These calculated values have been blurred a little, so none is exact

Crystal; Symmetry; System; Theory; Remark; Result
wurtzite GaN; -; Fe on Ga's site next to interstitial Be; approximate HSE06; -; binding energy of the complex formed via Fe_Ga(-1) + Be_i(+2) + e⁻ → Fe_Ga–Be_i(0) 1.94 eV
germanium; -; complex of indium on the germanium site and silicon substituting for germanium; approximate HSE06; -; binding energy (positive if they attract) (In_Ge(-1) + Si_Ge(0) → In_Ge–Si_Ge(-1)) -0.23 eV
alpha-Al2O3; R-3c; nearest-neighbor pair of a Zr_Al substitution and a Si_Al substitution; approximate HSE06; -; binding energy of the complex formed via Si_Al(+1) + Zr_Al(-1) → Si_Al–Zr_Al(0) 2.47 eV
zinc-blende BN; -; Be on the B sublattice and substitutional Mg on the B site side by side; approximate HSE06; -; neutral-state association energy 1.06 eV
β-Ga2O3; -; C on O's site next to interstitial Ga; approximate HSE06; -; complex binding energy with E_F at the conduction band's bottom 2.74 eV
zinc-blende GaAs; F-43m; Ga on As's site next to Zn on Ga's site; approximate HSE06; -; binding energy for Ga_As(+1) + Zn_Ga(-1) → Ga_As–Zn_Ga(0) 0.27 eV
HfZrO4; Pc; La on the Zr sublattice directly beside the Y-on-Hf substitution, an ordered alloy; approximate HSE06; -; binding energy (positive if they attract) (La_Zr(0) + Y_Hf(0) → La_Zr–Y_Hf(0)) 0.9 eV
bixbyite In2O3; -; nearest-neighbour configuration of Al substituting for In and one Hf atom in place of a host In atom; approximate HSE06; -; pair binding energy for a Fermi level at the host's own trapped hole's level -0.16 eV
SiGe, ordered as zinc blende (the real alloy is random); -; nearest-neighbor pair of an O atom at an interstitial site and As on the Si site; approximate HSE06; As_Si–O_i(+1) can rearrange into a lower defect; binding energy for E_F pinned at mid-gap 0.17 eV
crystalline InGaZnO4, with Ga and Zn ordered in rows; -; complex of the Al_Zn substitutional defect and a vacant In site at nearest-neighbour separation; approximate HSE06; "Al_Zn–v_In(+1) can rearrange into a lower defect; the host may rearrange around Al_Zn–v_In(+1); Al_Zn–v_In can rearrange into a lower defect; the host may rearrange around v_In(0)"; binding energy for E_F pinned at the valence band's top 0.27 eV
α-quartz SiO2; -; nearest-neighbor pair of interstitial K and a S atom occupying an O site; approximate HSE06; S_O–K_i(+2) is lower with its parts further apart; pair binding energy (S_O(+1) + K_i(+1) → S_O–K_i(+2)) -0.72 eV
baddeleyite (ZrO2); -; nearest-neighbor pair of substitutional scandium on the zirconium sublattice and germanium replacing a zirconium atom; approximate HSE06; -; neutral complex dissociation energy 0.67 eV
hafnon, HfSiO4; -; vacancy on the O sublattice adjacent to a vacant O site; approximate HSE06; -; binding energy (positive if they attract) (v_O(0) + v_O(0) → v_O–v_O(0)) 0.17 eV
HfO2; Pca21; single C atom replacing O immediately neighbouring substitutional Y on the Hf site; approximate HSE06; -; energy lowering upon pairing, C_O(-1) + Y_Hf(-1) → C_O–Y_Hf(-2) 0.01 eV
rhombohedral perovskite LaAlO3; -; substitutional Sr on the La sublattice beside a N_O substitution; approximate HSE06; "the host may rearrange around N_O–Sr_La(+1); the host may rearrange around N_O(+2)"; charge-conserving binding energy for N_O(+2) + Sr_La(-1) → N_O–Sr_La(+1) 0.62 eV
silicon; -; As occupying one Si site paired with the Sb-on-Si substitution at nearest-neighbour distance; approximate HSE06; -; pair binding energy at total charge +1 -0.18 eV
3C-SiC; -; nearest-neighbour pair of a single O atom replacing C and P substituting for Si; approximate HSE06; -; charge-conserving binding energy for O_C(+1) + P_Si(+1) → O_C–P_Si(+2) -0.47 eV
zinc-blende GaSb; -; Ga_Sb substitution beside Ga substituting for Sb; approximate HSE06; Ga_Sb(-1) may not be converged; binding energy of the pair in charge state -2 0.05 eV
diamond; -; Mg_C substitutional defect and the B_C substitutional defect side by side; approximate HSE06; -; reaction energy gain for B_C(-1) + Mg_C(-1) → B_C–Mg_C(-2) -1.24 eV
bixbyite Sc2O3; -; first-neighbour pair formed by one F atom in place of a host O atom and an empty O lattice site; approximate HSE06; -; binding energy (positive if they attract) (F_O(0) + v_O(0) → F_O–v_O(0)) 0.34 eV
wurtzite BeO; -; Li on Be's site next to a vacancy of O; approximate HSE06; -; binding energy (positive if they attract) (Fermi level at mid-gap) 0.56 eV
rutile SnO2; P42/mnm; In on Sn's site next to a vacancy of O; approximate HSE06; -; binding energy for all-neutral constituents 2.64 eV
2H-AlN; -; nearest-neighbor pair of a Si atom occupying an Al site and S on the N site; approximate HSE06; -; Fermi-level-dependent binding energy at the valence band's top -0.76 eV
tetragonal SrTiO3; -; single Ti vacancy and one F atom in place of a host O atom on neighbouring sites; approximate HSE06; "sensitive to the host's soft mode; the perfect host can distort, which the reference lacks; the host may rearrange around F_O–v_Ti(0); F_O–v_Ti can rearrange into a lower defect; the host may rearrange around v_Ti(0); v_Ti can rearrange into a lower defect"; binding energy (positive if they attract) (between neutral defects) 1.8 eV
cubic Y2O3; Ia-3; N replacing an O atom paired with Si at an Y site; approximate HSE06; -; binding energy (positive if they attract) (Fermi level at mid-gap) 0.94 eV